A fitted model's guesses for real and hypothetical materials (not calculations)

compound & symmetry & system & functional & remark & result \\
\hline
kesterite Ag2ZnSnTe4 & - & - & ML-r2SCAN+rVV10 & - & effective mass of electrons 0.083 m₀ \\
tetragonal Ba2SiBi2 & #127 & - & ML-r2SCAN+rVV10 & - & enthalpy of formation -0.67 eV atom⁻¹ \\
a-Mg0.5Si0.27Al0.23O1.38 & - & - & ML-DFT (r2SCAN) & a learned potential made the glass & formation energy -2.97 eV atom⁻¹ \\
film of MoP on ZnO(000-1) & - & - & ML-r2SCAN with HSE06 band edges & this method failed a lab check & ΦBn -0.24 eV \\
Ni2Pt6Ga & C2/m & - & ML-DFT (r2SCAN) & - & G 73 GPa \\
GaAs0.6875Sb0.3125/AlAs0.75P0.25 heterojunction on a (001) AlAs0.9375P0.0625 substrate & - & - & ML-HSE06 + spin-orbit coupling & this method failed a lab check & VBO (GaAs0.6875Sb0.3125 − AlAs0.75P0.25) 1.17 eV \\
stack of two TaTe2 monolayers & - & - & ML-r2SCAN+rVV10 & this method failed a lab check & separation energy per unit area 0.413 J/m² \\
Cd2SiGeP4 & I-4 & at 300 K & ML-DFT (r2SCAN) & - & isotopically pure lattice thermal conductivity 13.1 W m⁻¹ K⁻¹ \\
BeCd on amorphous HfSiO4 & - & - & ML-DFT (r2SCAN) & a learned potential made the glass; this method failed a lab check & effective work function 3.88 eV \\
monoclinic LaYCo(011) & #11 & - & ML-DFT (r2SCAN) & - & WF 2.66 eV \\
KSc(SeO4)2 & C2/m & (31-1) surface & ML-DFT (r2SCAN) & - & specific surface energy 0.35 J/m² \\
Pm-3m ScPd3(110) on Pm-3m Rb3AuO(110) & - & - & ML-r2SCAN+rVV10 with HSE06 band edges & this method failed a lab check & ΦBn -0.09 eV \\
Ir2Co4GeSb & P4/mmm & - & ML-DFT (r2SCAN) & - & incompressibility 206 GPa \\
KPd6Se2 & I-43m & (310) surface & ML-r2SCAN+rVV10 & - & specific surface energy 0.99 J/m² \\
Ag(111) on a B-terminated W2B(001) (CuAl2 type) substrate & - & - & ML-r2SCAN+rVV10 & this method failed a lab check & interface separation energy 2.38 J/m² \\
Zr0.63W0.37 metallic glass & - & - & ML-DFT (r2SCAN) & a learned potential made the glass & formation energy 0.23 eV atom⁻¹ \\
Ca2ZnSeTe2 & Cmc21 & Te vacancy, in the growth that favours it most & ML-r2SCAN with HSE06 band edges & further charges may be stable & formation energy (EF = Eg/2) 2.33 eV \\
orthorhombic Hf3SnS8 & #41 & - & ML-r2SCAN and r2SCAN+rVV10 & - & εs 17.4 \\
fcc Cu & - & Pt as a dilute alloying solute & ML-DFT (r2SCAN) & - & enthalpy of solution from the pure element -0.59 eV \\
InAs/Al0.5625Ga0.4375As0.25Sb0.75 on InP(001) & - & - & ML-HSE06 + spin-orbit coupling & this method failed a lab check & VBO (InAs − Al0.5625Ga0.4375As0.25Sb0.75) -0.28 eV \\
Im-3m Fe(110) on P-4m2 AlInAs2(100) [zincblende (110)] & - & - & ML-r2SCAN+rVV10 & this method failed a lab check & work of separation per unit area 2.51 J/m² \\
film of CoGa3 on β-Ga2O3(001) & - & - & ML-DFT (r2SCAN) & - & interfacial energy 1.18 J/m² \\
Rb2Ge4O9 & P63/m & O migration by the vacancy mechanism, charge: -2, path: the easiest & ML-HSE06 on a learned potential's paths & - & diffusion energy barrier 0.81 eV \\
rhombohedral BaHfO5 & #167 & - & ML-hybrid DFT (HSE06) & - & ε_inf 3.19 \\
hexagonal BaClF3 & #187 & - & ML-PBE0 & without LO-TO splitting & highest phonon wavenumber at q = 0 (without LO–TO splitting) 515 1/cm \\
monoclinic Li2IrH2F8 & #12 & - & ML-hybrid DFT (HSE06) & - & estimated bandgap 2.45 eV \\
trigonal Fr3IBr2 & #164 & - & ML-r2SCAN+rVV10 & - & estimated bandgap 3.94 eV \\
body-centered cubic W(111) on an Y3Al5O12(100) substrate & - & - & ML-r2SCAN+rVV10 with HSE06 band edges & this method failed a lab check & ΦBn 1.71 eV \\
AlAs0.1875P0.5Sb0.3125/In0.8125Al0.1875P heterojunction on a (001) GaAs substrate & - & - & ML-HSE06 + spin-orbit coupling & this method failed a lab check & VBO (AlAs0.1875P0.5Sb0.3125 − In0.8125Al0.1875P) 0.36 eV \\
WO2Cl2 & Pmc21 & interstitial Cl & ML-hybrid DFT (HSE06) & further charges may be stable & transition level ε(0/−) measured from the VBM 2.63 eV \\
CaLa2SnO6 & R-3 & - & ML-DFT (r2SCAN) & - & εs 28.7 \\
a-Nb0.88Zr0.12O2.44 & - & - & ML-r2SCAN+rVV10 & a learned potential made the glass & E 71 GPa \\